Surrogate-model predictions

α-Al2O3, complex of a Co interstitial and a Li interstitial | ML-estimated HSE06 | binding energy (positive if they attract) (Co_i(0) + Li_i(+1) → Co_i–Li_i(+1)) 0.38 eV
wurtzite GaN, Sn_Ga-Y_Ga pair | surrogate HSE06 | reaction energy gain for Sn_Ga(+1) + Y_Ga(0) → Sn_Ga–Y_Ga(+1) -0.03 eV
polar orthorhombic HfO2, complex of I in place of one O atom and substitutional W on the Hf sublattice | surrogate HSE06 | neutral complex dissociation energy 1.6 eV
4H-SiC in P63mc, Sb atom occupying a Si site paired with an extra, interstitial N atom | surrogate HSE06 | defect-pair binding energy for Sb_Si(+1) + N_i(-1) → Sb_Si–N_i(0) 0.49 eV
wurtzite ZnO, Mg_Zn-Nb_Zn pair | estimated HSE06 | binding energy with the Fermi level at the conduction band's bottom 0.01 eV
beta-Si3N4, 1NN complex of the La-on-Si substitution with substitutional Ta on the Si site | estimated HSE06 | binding energy (positive if they attract) (between neutral defects) 3.51 eV
Ge, complex of a S substitutional and a vanadium substitutional | ML-HSE06 | Eb for neutral pair from neutral constituents (positive = bound) 1.63 eV
cassiterite (SnO2), Si on Sn's site next to interstitial Be | surrogate HSE06 | neutral complex dissociation energy 0.7 eV
zinc-blende GaAs in F-43m, Mo on Ga's site next to P on As's site | estimated HSE06 | binding energy (positive if they attract) (Mo_Ga(-1) + P_As(0) → Mo_Ga–P_As(-1)) 0.25 eV
monoclinic ZrO2, O on the Zr sublattice immediately neighbouring Hf on the Zr sublattice | ML-HSE06 | binding energy evaluated at mid-gap 0.09 eV
zinc-blende CdTe, Y at a site normally held by Cd immediately neighbouring Mo on the Cd sublattice | ML-estimated HSE06 | binding energy (attraction positive) for Mo_Cd(+1) + Y_Cd(+1) → Mo_Cd–Y_Cd(+2) -0.18 eV
diamond cubic Si in Fd-3m, Cu at an interstitial site as a nearest neighbour of N on the Si sublattice | ML-HSE06 | binding energy (positive if they attract) (Fermi level at mid-gap) 1.15 eV